Estimated by a model fitted to DFT

Crystal & Theory & Work of separation per unit area [J m⁻²] \\
\hline
ZrMo$_2$(100) (Fd$\bar{3}$m) with a LaPd$_3$(100) (Pm$\bar{3}$m) overlayer & surrogate r2SCAN+rVV10 & 4.38 \\